Machine-learning estimates, not calculations

Compound & System & Theory & Result \\
\hline
4H-CSi & $\mathrm{Cd_{Si}}$–$\mathrm{Be_{Si}}$ & estimated HSE06 & complex binding energy for ($\mathrm{Be_{Si}}$–$\mathrm{Cd_{Si}}$)$^{4-}$ formed from $\mathrm{Be_{Si}}^{2-}$ + $\mathrm{Cd_{Si}}^{2-}$ (positive if bound) -1.72 eV \\
tetragonal O$_{2}$Zr & $\mathrm{In_{i}}$ diffusion, 3+ charge state & surrogate r²SCAN & migration barrier 2.06 eV \\